| Compound | Space group | Functional | Resistivity times mean free path [×10⁻¹⁶ Ω m²] |
|---|---|---|---|
| Ac8CS4Se3 | R-3m | ML-r²SCAN | 28 |
| Sc4PdIn3 | P4/mmm | ML-r²SCAN | 17 |
| CuSe2Y3Zr3 | P-62m | ML-r²SCAN | 22 |
| Y4CuGa | C2/c | ML-r²SCAN | 29 |